Approximate values from a learned model for possibly hypothetical materials.

* AcScO2Te [P1]: ML-DFT-r2SCAN stiffness matrix element C<sub>11</sub> 139 GPa
* AlCu<sub>3</sub>Pt<sub>2</sub> [P4/mmm]: ML-DFT-r2SCAN stiffness matrix element C<sub>11</sub> 259 GPa
* Al<sub>2</sub>BaCoCu<sub>2</sub>Ti<sub>2</sub> [P-4m2]: ML-DFT-r2SCAN stiffness matrix element C<sub>11</sub> 163 GPa
* Pd<sub>2</sub>YZn [P6<sub>3</sub>/mmc]: ML-DFT-r2SCAN stiffness matrix element C<sub>11</sub> 168 GPa